At the ML-r2SCAN meta-GGA level, amorphous Si54Y46 oxynitride with 9% N (remark: a learned potential made the glass) shows a form. energy of -3.15 eV per atom. At the ML-r2SCAN meta-GGA level, amorphous magnesium yttrium strontium oxynitride (Mg₀.₄₅Y₀.₄₂Sr₀.₁₃O₁.₁₂₁N₀.₀₅₉) (remark: a learned potential made the glass) shows a form. energy of -3.01 eV per atom. According to ML-r2SCAN meta-GGA, a-Sr₀.₆₂Si₀.₃₅Ta₀.₀₃Ox (remark: a learned potential made the glass) has a form. energy of -3.17 eV per atom. At the ML-r2SCAN meta-GGA level, a-La₀.₄₄Y₀.₃₉Si₀.₁₇Ox (remark: a learned potential made the glass) shows a form. energy of -3.47 eV per atom. According to ML-r²SCAN+D3, a-Ga–Ge–Si–S (13 at.% Ga, 5 at.% Ge, 16 at.% Si and 66 at.% S) (remark: a learned potential made the glass) has a form. energy of -0.54 eV per atom. At the ML-r2SCAN meta-GGA level, a-Si₀.₅₆Al₀.₄₄Ox (remark: a learned potential made the glass) shows a form. energy of -2.98 eV per atom. According to ML-r2SCAN meta-GGA, amorphous silicon magnesium titanium oxynitride (Si₀.₅₄Mg₀.₃Ti₀.₁₆O₁.₀₁₆N₀.₄₅₆) (remark: a learned potential made the glass) has a form. energy of -2.34 eV per atom. At the ML-r²SCAN+D3 level, a-Ge–Si–As–S (23 at.% Ge, 20 at.% Si, 47 at.% As and 10 at.% S) (remark: a learned potential made the glass) shows a form. energy of -0.07 eV per atom. According to ML-r²SCAN+D3, a-Si–As–Te–Se (12 at.% Si, 36 at.% As, 27 at.% Te and 25 at.% Se) (remark: a learned potential made the glass) has a form. energy of -0.03 eV per atom. According to ML-r2SCAN meta-GGA, a-Al₀.₅Ti₀.₃₈Si₀.₀₇La₀.₀₅Ox (remark: a learned potential made the glass) has a form. energy of -3.10 eV per atom. At the ML-r2SCAN meta-GGA level, amorphous silicon lanthanum oxynitride (Si₀.₉₆La₀.₀₄O₁.₆₄₄N₀.₂₂₄) (remark: a learned potential made the glass) shows a form. energy of -2.67 eV per atom. According to ML-r2SCAN meta-GGA, a-Si₀.₇₄Mg₀.₂₆Ox (remark: a learned potential made the glass) has a form. energy of -2.91 eV per atom.